{"compound": "CsNa2Sn2Cl7", "space_group": "Fmm2", "method": "ML-hybrid DFT (HSE06)", "estimated bandgap energy [eV]": 2.3}
{"compound": "Ac2AuRb3S4", "space_group": "P2/m", "method": "ML-hybrid DFT (HSE06)", "estimated bandgap energy [eV]": 1.8}
{"compound": "triclinic BiNiO3", "method": "ML-hybrid DFT (HSE06)", "estimated bandgap energy [eV]": 1.6}
{"compound": "CsScUS5", "space_group": "Cmcm", "method": "ML-hybrid DFT (HSE06)", "estimated bandgap energy [eV]": 2.2}
{"compound": "ClLaO4Sb2", "space_group": "P4/mmm", "method": "ML-hybrid DFT (HSE06)", "estimated bandgap energy [eV]": 1.6}
{"compound": "Ga2GeSe6Si", "space_group": "R-3", "method": "ML-G0W0 with spin-orbit coupling", "estimated bandgap energy [eV]": 1.8}
{"compound": "Cl2F2Mn", "space_group": "P21/c", "method": "ML-hybrid DFT (HSE06)", "estimated bandgap energy [eV]": 1.2}
{"compound": "AgCuSb2Se4", "space_group": "P21/c", "method": "ML-DD-r²SCANH with spin-orbit coupling", "estimated bandgap energy [eV]": 1.1}
{"compound": "NbO9Te3", "space_group": "Cc", "method": "ML-hybrid DFT (HSE06)", "estimated bandgap energy [eV]": 1.6}
{"compound": "CdCu2SiTe4", "space_group": "P4/n", "method": "ML-hybrid DFT (HSE06)", "estimated bandgap energy [eV]": 1.3}
{"compound": "CoNa6S4", "space_group": "P3", "method": "ML-hybrid DFT (HSE06)", "estimated bandgap energy [eV]": 3.2}
{"compound": "CaGe7S3Se5", "space_group": "P21", "method": "an ML model of an optimally tuned hybrid with spin-orbit coupling", "estimated bandgap energy [eV]": 1.6}